Surrogate-model predictions

Cu3Au(111) on Pd2Si(11−21) (Fe2P structure) by estimated r2SCAN+rVV10 (remark: this method has passed no lab check, and failed one on pairs that react) => ideal work of separation (W_sep) 2.81 J/m2
R-3m PdCoO2(01-12) on P21/c Ag2SiS3(001) by estimated r2SCAN+rVV10 (remark: this method failed a lab check: work of separation) => separation work 0.64 J/m2
Pnma Sr2Si(100) on P21/m TiS3(001) by estimated r2SCAN+rVV10 => separation work 1.06 J/m2
Ag₂F(101̄0)/Au(111) stack by estimated r2SCAN+rVV10 => separation work 1.43 J/m2
NdPt₂(100)/Cs₂TeBr₆(100) stack by estimated r2SCAN+rVV10 (remark: this method failed a lab check: work of separation) => separation work 1.07 J/m2
R-3m NaN3(01-12) on Pnma SnS(100) by estimated r2SCAN+rVV10 => separation work 0.26 J/m2
Ac(110)/δ-NbN(100) stack by estimated r2SCAN+rVV10 => separation work 1.5 J/m2
Nb(110)/SrSn(111) stack by estimated r2SCAN+rVV10 => separation work 1.97 J/m2
NbTe₄(100)/hexagonal Co(101̄0) stack by estimated r2SCAN+rVV10 => separation work 1.57 J/m2
ZrGe₂(010)/NdCd(110) stack by estimated r2SCAN+rVV10 => separation work 2.46 J/m2
Ir(110)/Ir₃Si(110) stack by estimated r2SCAN+rVV10 => separation work 5.34 J/m2
R-3m HgIn(01-12) on I4/mmm Ba2ZrO4(001) by estimated r2SCAN+rVV10 (remark: this method failed a lab check: work of separation) => separation work 0.76 J/m2
Cmcm BaPd(010) on P4/nmm PbClF(001) by estimated r2SCAN+rVV10 (remark: this method failed a lab check: work of separation) => separation work 0.42 J/m2
Ru₂Si(001)/ZrRu(100) stack by estimated r2SCAN+rVV10 => separation work 4.55 J/m2
Ta₂N(0001)/Nb₆C₅(111̄) stack by estimated r2SCAN+rVV10 => separation work 4.77 J/m2
Ta₃B₂(100)/TiAl(001) stack by estimated r2SCAN+rVV10 => separation work 5 J/m2
δ-NbN(100)/BaBr₂(100) stack by estimated r2SCAN+rVV10 (remark: this method failed a lab check: work of separation) => separation work 0.48 J/m2
Cr₂AlC(0001)/Ba₃V₂O₈(0001) stack by estimated r2SCAN+rVV10 (remark: this method failed a lab check: work of separation) => separation work 0.53 J/m2
Fm-3m Ac(111) on Pm-3m NdCd(100) by estimated r2SCAN+rVV10 => separation work 1.74 J/m2
Sr(101̄0)/InAs(111)A stack by estimated r2SCAN+rVV10 (remark: this method failed a lab check: work of separation) => separation work 1.9 J/m2
NbB(010)/CaHBr(001) stack by estimated r2SCAN+rVV10 (remark: this method failed a lab check: work of separation) => separation work 0.43 J/m2
CaAg(010)/BaS₃(100) stack by estimated r2SCAN+rVV10 (remark: this method failed a lab check: work of separation) => separation work 2.57 J/m2
Fm-3m TiC(100) on Fm-3m Ni(100) by estimated r2SCAN+rVV10 => separation work 3.59 J/m2
Ni(111)/Sr₂TiO₄(001) interface by estimated r2SCAN+rVV10 (remark: this method failed a lab check: a work of adhesion's change between two substrates) => ideal work of separation (W_sep) 1.17 J/m2
Ca(111)/CaSnO₃(001) interface by estimated r2SCAN+rVV10 (remark: this method failed a lab check: a work of adhesion's change between two substrates) => ideal work of separation (W_sep) 3.23 J/m2
Cr(100)/PbSe(100) stack by estimated r2SCAN+rVV10 (remark: this method failed a lab check: work of separation) => separation work 2.09 J/m2
Pd(100)/SmRh(100) stack by estimated r2SCAN+rVV10 => separation work 4.09 J/m2
NiAl(111)/ZrC(100) stack by estimated r2SCAN+rVV10 => separation work 3.17 J/m2
Be(0001)/Pt-terminated PtCoO₂(0001) interface by estimated r2SCAN+rVV10 (remark: this method has passed no lab check, and failed one on pairs that react) => ideal work of separation (W_sep) 6.18 J/m2
NaRhO₂(0001)/WS₂(0001) stack by estimated r2SCAN+rVV10 => separation work 0.69 J/m2
AlN(112̄0)/Sr₂Sn(100) stack by estimated r2SCAN+rVV10 => separation work 1.02 J/m2
P4/mbm Nb3Si2(110) on P63/m Ti3Se4(10-10) by estimated r2SCAN+rVV10 => separation work 2.9 J/m2